{"formula": "Al1 C2 Sn1 V4", "sg": "#187", "xc": "ML-r2SCAN meta-GGA", "formation enthalpy [eV atom⁻¹]": -0.47}
{"formula": "Ba0.5Pb0.5Hf0.5Sn0.5O3/LaScO3 heterostructure, strained to KTa0.25Nb0.75O3 (001)", "xc": "an ML model of a dielectric-dependent hybrid with spin–orbit coupling", "remark": "this method failed a lab check", "conduction band step from Ba0.5Pb0.5Hf0.5Sn0.5O3 to LaScO3 [eV]": 1.77}